Machine-learning estimates, not calculations

Q: What does surrogate r2SCAN+rVV10 give for cubic Laves phase YNi₂(111)/cubic Si(111) (remark: this method failed a lab check: work of separation)?
A: The work of interfacial separation is 3.3 J/m^2.

Task: estimate the surrogate r2SCAN+rVV10 result for NaCl-type NaH(100)/cubic ZnSe(110).
Answer: work of interfacial separation 0.4 J/m^2

Task: estimate the surrogate r2SCAN+rVV10 result for Fm-3m ThSe(100) on P4/nmm LaSF(001) (remark: this method failed a lab check: work of separation).
Answer: work of interfacial separation 1.4 J/m^2

Task: estimate the surrogate r2SCAN+rVV10 result for cubic LaPt₂(111)/tetragonal MgF₂(101) (remark: this method failed a lab check: work of separation).
Answer: work of interfacial separation 1.1 J/m^2

Task: estimate the surrogate r2SCAN+rVV10 result for rutile RuO₂(110)/tetragonal Ta₂Ni(101).
Answer: work of interfacial separation 4.7 J/m^2

Q: What does surrogate r2SCAN+rVV10 give for cubic YIr₂(110)/rhombohedral GeTe(112̄0) (remark: this method failed a lab check: work of separation)?
A: The work of interfacial separation is 2.7 J/m^2.

Task: estimate the surrogate r2SCAN+rVV10 result for tetragonal WB(001)/cubic NaF(100) (remark: this method failed a lab check: work of separation).
Answer: work of interfacial separation 0.7 J/m^2

Task: estimate the surrogate r2SCAN+rVV10 result for Ti(0001)/TiSi-terminated Ti₅Si₃(0001) (remark: this method has passed no lab check, and failed one on pairs that react).
Answer: work of separation (WoS) 4.3 J/m^2

Q: What does surrogate r2SCAN+rVV10 give for trigonal Sb₂Te(0001)/C40 TaGe₂(101̄1)?
A: The work of interfacial separation is 0.9 J/m^2.

Q: What does surrogate r2SCAN+rVV10 give for monoclinic InTaO₄(010)/hexagonal Na₃Sb(101̄0)?
A: The work of interfacial separation is 1 J/m^2.

Q: What does surrogate r2SCAN+rVV10 give for bcc Nb(111)/α-W(111)?
A: The work of interfacial separation is 7.5 J/m^2.

Q: What does surrogate r2SCAN+rVV10 give for tetragonal AlInP₂(112) [zincblende (110)]/TiO₂(112) (I4₁/amd)?
A: The work of interfacial separation is 0.5 J/m^2.

Q: What does surrogate r2SCAN+rVV10 give for rutile RuO₂(101)/L12 VRh₃(111)?
A: The work of interfacial separation is 3.4 J/m^2.

Q: What does surrogate r2SCAN+rVV10 give for hexagonal Pt₂Ge(101̄0)/fcc Co(100)?
A: The work of interfacial separation is 4.1 J/m^2.

Task: estimate the surrogate r2SCAN+rVV10 result for Pb(111) on Al-ended Ta2AlC(0001) (211 MAX structure) (remark: this method has passed no lab check, and failed one on pairs that react).
Answer: work of separation (WoS) 1.6 J/m^2

Q: What does surrogate r2SCAN+rVV10 give for rhombohedral Ti₂O₃(0001)/bct Pa(110)?
A: The work of interfacial separation is 3.4 J/m^2.